Surrogate-model predictions

Q: What does ML-r²SCAN+rVV10 give for P63/mmc Be(10-10) on I41/a BaMoO4(101) (remark: this method failed a lab check: work of separation)?
A: The work of separation is 1 J/m².

Task: estimate the ML-r²SCAN+rVV10 result for a film of NbIr(100) on Na(100).
Answer: work of separation 1.8 J/m²

Q: What does ML-r²SCAN+rVV10 give for a film of Sb2Te3(0001) on Mg2Sn(111)?
A: The work of separation is 0.5 J/m².

Task: estimate the ML-r²SCAN+rVV10 result for a film of Pd3P2S8(0001) on hexagonal BN(0001).
Answer: work of separation 0.2 J/m²

Q: What does ML-r²SCAN+rVV10 give for a film of Pt2Si(100) on BaCu2O2(100) (remark: this method failed a lab check: work of separation)?
A: The work of separation is 1.5 J/m².

Task: estimate the ML-r²SCAN+rVV10 result for Fm-3m Pb(111) on P-3m1 SrMg2N2(10-11) (remark: this method failed a lab check: work of separation).
Answer: work of separation 0.7 J/m²

Q: What does ML-r²SCAN+rVV10 give for a film of HoTl(100) on cubic ZnS(110) (remark: this method failed a lab check: work of separation)?
A: The work of separation is 1.9 J/m².

Q: What does ML-r²SCAN+rVV10 give for a film of V2B3(010) on Nb3Sn(110)?
A: The work of separation is 5.1 J/m².

Q: What does ML-r²SCAN+rVV10 give for Pm-3m ZrRu(100) on C2/c VS4(010) (remark: this method failed a lab check: work of separation)?
A: The work of separation is 4.4 J/m².

Q: What does ML-r²SCAN+rVV10 give for a film of Y3TaO7(110) on Sb2Te3(0001)?
A: The work of separation is 0.4 J/m².

Q: What does ML-r²SCAN+rVV10 give for Pnma Ni2Si(100) on P63/m PrBr3(10-11) (remark: this method failed a lab check: work of separation)?
A: The work of separation is 0.7 J/m².

Task: estimate the ML-r²SCAN+rVV10 result for Fm-3m Pt(100) on Fm-3m Rh2P(110).
Answer: work of separation 3.9 J/m²

Task: estimate the ML-r²SCAN+rVV10 result for a film of IrGe(001) on InBi(001).
Answer: work of separation 1.4 J/m²

Task: estimate the ML-r²SCAN+rVV10 result for a film of ZnCr2O4(100) on SnO(001).
Answer: work of separation 0.8 J/m²

Task: estimate the ML-r²SCAN+rVV10 result for a film of TaSi2(10-11) on Ta2N(10-10).
Answer: work of separation 3.7 J/m²

Task: estimate the ML-r²SCAN+rVV10 result for P6/mmm ScB2(11-20) on Pna21 ZnGeN2(010) (remark: this method failed a lab check: work of separation).
Answer: work of separation 3.2 J/m²